This document contains no calculations or measurements, only machine-learned estimates of what each named method would give. Some random noise has been added.

In the surrogate HSE06 description of the B interstitial trapped by a vacancy with one P on neighbouring lattice sites in silicon (remark: all defects neutral), the stepwise interstitial binding energy is 6.5 eV.
Checked the surrogate HSE06 capture energy (drop in energy on adding one neutral interstitial to the neutral cluster) for an interstitial Li atom added to the dopant-decorated vacancy Te4V in Ge and got 0.8 eV.
Question: For Ni at an interstitial site located at the SiGe(001)/C49-TiSi2 boundary (remark: an idealized interface), what is the interfacial dopant segregation energy in surrogate r2SCAN? Answer: -2.1 eV.
At the surrogate HSE06 level, the defect-defect binding energy for the Mo vacancy in monolayer MoSe2 after capturing an extra Au atom on the monolayer (remark: all defects neutral) is 2.7 eV.
Evaluating the best-site segregation energy for H at an interstitial site in the interfacial region of In (body-centred tetragonal)/Si(110) (remark: an idealized interface) with surrogate r2SCAN gives about -0.93 eV.
With the surrogate r2SCAN functional, the impurity-modified work of separation for the interface between NiAl(110) and WB(110) (α-MoB structure) containing H at an areal density of 10.7 nm^-2 (remark: not checked against measurements) works out to 1.6 J/m2.
We consider one Ni atom in an interstitial position at the plane of contact between Rh2Sb (relaxed from COD 7222905) and Si(001) (remark: an idealized interface), for which the surrogate r2SCAN interface segregation energy is about -1.9 eV.
For the segregation energy (final minus initial energy as the dopant leaves the semiconductor interior for the best interface site) of substitutional As at the plane of contact between NiGa and SiGe(001) (remark: an idealized interface), surrogate r2SCAN yields -0.8 eV.
For a single Hf interstitial held at the vacancy-dopant cluster N4V in Ge (remark: all defects neutral), we find the surrogate HSE06 binding energy of the added interstitial to be about 3.5 eV.
Estimated impurity-modified work of separation for the Os(0001)-on-B-ended aluminium diboride-type ScB2(0001) interface carrying F at 3.3 atoms per nm² (remark: not checked against measurements) (surrogate r2SCAN): 3.7 J/m2.
Surrogate HSE06 puts the binding energy (neutral pair relative to its separate neutral parts, positive if bound) for the product of the Li interstitial falling into the V_N defect in BN (P63/mmc) at 3.1 eV.
Property: segregation energy (energy change on moving the dopant from inside the semiconductor to its most stable interface site); system: substitutional Bi on the Si site at the interface of Si(111) with an overlayer of HfN (remark: an idealized interface); surrogate r2SCAN value: -1.7 eV.
If you need the overall binding energy for the Te2SeV complex in germanium (remark: all defects neutral), surrogate HSE06 gives 6.9 eV.
Within surrogate HSE06, the neutral complex binding energy for a pair of adjacent defects in monolayer MoTe2 comprising N occupying one Mo site and an adsorbed B atom comes to about 2.68 eV.
For an extra Na atom between lattice sites directly beside substitutional P on the O site in bixbyite Sc2O3, the surrogate HSE06 pair binding energy (energy of the isolated neutral defects minus that of the neutral pair) is about 2.6 eV.
